Calculated results with some random noise added

{"formula": "monoclinic HfO2", "case": "Y-on-Hf substitution with one Lu atom in place of a host Hf atom as its nearest neighbour", "xc": "approximate HSE06", "remark": "the host may rearrange around Lu_Hf–Y_Hf(+2); the host may rearrange around Lu_Hf–Y_Hf(+1)", "distance of the +2/+1 level below the conduction band [eV]": 4.88}
{"formula": "Hf0.5Zr0.5O2 in hafnia's polar orthorhombic form, with Hf and Zr in alternate (001) planes", "case": "complex of Y replacing a Hf atom and an Y_Zr substitution", "xc": "approximate HSE06", "remark": "the host may rearrange around Y_Hf–Y_Zr(+1)", "+1/0 thermodynamic level below the CBM [eV]": 4.63}
{"formula": "wurtzite ZnO", "sg": "P63mc", "case": "V_Zn-V_Zn complex", "xc": "approximate HSE06", "remark": "the host may rearrange around v_Zn–v_Zn(0); the host may rearrange around v_Zn–v_Zn(-1)", "0/-1 level below the conduction band minimum [eV]": 2.08}
{"formula": "cubic Sc2O3", "case": "nearest-neighbour configuration of Zr occupying one Sc site and the Zr-on-Sc substitution", "xc": "approximate HSE06", "energy of the 0/-1 transition below the conduction band bottom [eV]": 0.42}